Rough figures, taken from calculations and perturbed at random.

Evaluating the energy of segregation from the germanium interior to the interface for the Si0.5Ge0.5/Ge(001) heterojunction with an interfacial Ge or Si atom replaced by Se (1.55×10¹⁴ per cm²) (remark: the alloy is an ordered stand-in) with approximate HSE06 hybrid DFT gives -0.3 eV.
Question: For the Si0.75Ge0.25/Si(001) heterostructure with an interfacial Ge or Si atom replaced by Sb (1.69×10¹⁴ per cm²) (remark: the alloy is an ordered stand-in), what is the energy of segregation from the silicon interior to the interface in approximate r2SCAN meta-GGA? Answer: about 0.00 eV.
Within approximate HSE06 hybrid DFT, the segregation energy from bulk In0.25Ga0.75As for interfacial As-site O in the In0.25Ga0.75As/GaAs(001) heterostructure (1.56×10¹⁴ per cm²) comes to 0.07 eV.
Based on approximate r2SCAN meta-GGA, the segregation energy from bulk Si0.5Ge0.5 for S in place of Ge or Si at the interface of Si0.5Ge0.5 on Si(110) (1.19×10¹⁴ per cm²) (remark: the alloy is an ordered stand-in) is estimated at 0.04 eV.
The predicted segregation energy from bulk Si0.75Ge0.25 for Se in place of Ge or Si at the interface of Si0.75Ge0.25 on Si(110) (0.6×10¹⁴ per cm²) (remark: the alloy is an ordered stand-in), using approximate r2SCAN meta-GGA, is about 0.05 eV.
The approximate r2SCAN meta-GGA value of the segregation energy from bulk In0.25Ga0.75As for interfacial As-site Se in the In0.25Ga0.75As/GaAs(001) heterostructure (0.78×10¹⁴ per cm²) is 0.03 eV.
Turning to C_Ge at the GaAs/Ge(001) heterointerface (0.78×10¹⁴ per cm²), the approximate r2SCAN meta-GGA energy of segregation from the germanium interior to the interface amounts to -0.34 eV.
In the case of the Si0.5Ge0.5/Si(001) heterostructure with an interfacial Ge or Si atom replaced by Se (0.84×10¹⁴ per cm²) (remark: the alloy is an ordered stand-in), the segregation energy from bulk Si0.5Ge0.5 from approximate r2SCAN meta-GGA is about -0.09 eV.
Approximate r2SCAN meta-GGA puts the segregation energy from bulk In0.5Ga0.5As for Si in place of Al, Ga or In at the interface of In0.5Al0.5As on In0.5Ga0.5As(001) (0.72×10¹⁴ per cm²) at about 0.05 eV.
The approximate r2SCAN meta-GGA segregation energy from bulk Si0.5Ge0.5 for Mg in place of Ge or Si at the interface of Si0.5Ge0.5 on Ge(001) (0.78×10¹⁴ per cm²) (remark: the alloy is an ordered stand-in) is about -0.41 eV.
The entry for H as an interstitial at the interface of Si0.75Ge0.25 on Si(110) (1.19×10¹⁴ per cm²) (remark: the alloy is an ordered stand-in) records the approximate HSE06 hybrid DFT energy of segregation from the silicon interior to the interface as about -0.1 eV.
With approximate HSE06 hybrid DFT, the segregation energy from bulk In0.25Ga0.75N for Sc in place of Ga or In at the interface of In0.25Ga0.75N on GaN(0001) (2.85×10¹⁴ per cm²) (remark: a nearly equal site gives another shift) is about -0.02 eV.
